* tetragonal Ti-Mn-Cd compound Ti4MnCd3 in P4/mmm, no. 123: ML-r2SCAN formation energy -0.05 eV per atom
* monoclinic Y-Al-Ga-Re compound Y6Al5Ga8Re2 in C2/m, no. 12: ML-r2SCAN formation energy -0.58 eV per atom
* trigonal cesium barium bismuth chloride CsBaBiCl6 in P-31c, no. 163: ML-r²SCAN+rVV10 formation energy -2.06 eV per atom
* cubic Eu-Mg-Zn compound Eu2Mg3Zn3 in Pn-3m, no. 224: ML-r²SCAN+rVV10 formation energy -0.18 eV per atom